Output of a DFT surrogate for materials that may not exist (not simulated directly)

compound, space group, functional, shear modulus μ [GPa]
Ba₂InTaO₆, #14, ML-r²SCAN, 78
BeS, #216, ML-r²SCAN+rVV10, 70
MoMnRh₂, #123, ML-r²SCAN, 120
ThAu₂ZnGa, #119, ML-r²SCAN, 26.9
Cs2Ge6Sb4Te12S3, P21/m, ML-r²SCAN+rVV10, 12.5
Zr₈Ru₂N₅, #123, ML-r²SCAN, 120
ZnCoCuAg₂S₅, #186, ML-r²SCAN+rVV10, 19.0
LiTmSe2, R-3m, ML-r²SCAN+rVV10, 31.3
NaSc₂Ni₂Bi₃, #164, ML-r²SCAN, 25.4
Sc₄TaN₅, #71, ML-r²SCAN+rVV10, 188
SmNiSi, #109, ML-r²SCAN, 43.7
Be₈Te₂S₃O₃, #25, ML-r²SCAN+rVV10, 67